Predictions of a model fitted to DFT for materials that may not exist

At the ML-r²SCAN+rVV10 with HSE06 band edges level, Ba2ZnBi2(010) contacted by Pt(100) (remark: this method failed a lab check) shows an n-type SBH of 0.12 eV.

According to ML-r²SCAN, YCoSi [Pnma] has a plasma frequency of 2.00 eV.

According to ML-HSE, MgV4CdO12 [P-3m1] has an estimated bandgap energy of 4.21 eV.

At the ML model of a dielectric-dependent hybrid + SOC level, the junction between BaSn0.5Hf0.5O3 and Pb0.5Ca0.5HfO3, coherently strained to (001)-oriented NdScO3 (remark: this method failed a lab check) shows a ΔEv (first layer relative to the second layer) of -1.58 eV.

At the ML-r²SCAN level, Zn16TiSi7O32 [P-1] shows an elastic shear modulus of 45.4 GPa.

At the ML-RPBE level, the (100) surface of V5N2 [C2/c] shows an adsorption energy of atomic hydrogen at the GGA-RPBE level of -0.86 eV.

According to ML-r²SCAN, a neutral vacant Cu site (Va_Cu) in HfCuGe [P6_3/mmc] (Cu-rich) has an energy of formation of 0.51 eV.

According to ML-r²SCAN+rVV10, TlSbF6 [R-3] has a hole effective mass of 3.11 m_0.